| Crystal | Method | Remark | Metal gate effective work function [eV] |
|---|---|---|---|
| crystalline IrPtN2 on amorphous Al2O3 | ML-DFT-r2SCAN | a learned potential made the glass; this method failed a lab check | 5.0 |
| largely disordered BeGa gate on HfSiO4, with 2 interfacial O atoms per nm² | ML-DFT-r2SCAN | a learned potential made the glass; this method failed a lab check | 4.1 |
| NiPb gate on HfO2, with 4.5 interfacial O atoms per nm² | ML-DFT-r2SCAN | a learned potential made the glass; this method failed a lab check | 4.8 |
| Re3Mo gate on ZrO2 | ML-DFT-r2SCAN | a learned potential made the glass; this method failed a lab check | 4.2 |